Surrogate-model predictions

[ML-estimated r²SCAN+rVV10] TiIr3 (100) on a Re (10-10) substrate: work of separation = 6.15 J/m²
[ML-estimated r²SCAN+rVV10] Fm-3m Cu(100) on P-3m1 Ni2In3(0001): work of separation = 2.32 J/m²